Estimates, from a fitted model

# ML-estimated band gap [eV]; ML-estimated polycrystalline shear modulus [GPa]; ML-estimated volume per atom [Å³]; ML-estimated total thermal conductivity [W/(m K)]
C0.95N0.05O2 | 4.9 6.6 13.3 4.89
SrLiBiS3 | 1.4 25.6 24 0.77
Pd0.5Cu0.5O | 1.2 42.8 11.4 11.6
ZnGeO2.1S0.9 | 3.8 32.0 15.8 3.98
ZnCu2Sn0.12Ge0.88S4 | 2.0 33.9 18.9 3.25
NaBSe4 | 2.4 9.3 24 1.42
V2Sr0.18Mg2.82O8 (Cmce, orthorhombic) | 3.4 63 11.3 4.64
Ag3In3S11Sn2Sr | 1.7 20.7 23 0.65
Nb2PAuS10 | 1.6 12.7 24 1.92
Si6In2As | 0.9 41.1 22 8.6
VIn4FeBiO11 | 2.2 59 12.1 2.40
Fe5Na3O10Sr | 2.0 48.6 12.3 3.80
Li0.87Zn0.1Ge1.9In0.13N3 | 3.5 84 11.5 13.6
I6K2Pd | 1.1 4.95 38 0.69
Cu1.94Co0.06Ta4O11 (C2/c, monoclinic) | 2.6 60 11.9 3.24
In0.47Ga0.4As0.6P0.53 | 1.1 34.4 23 3.80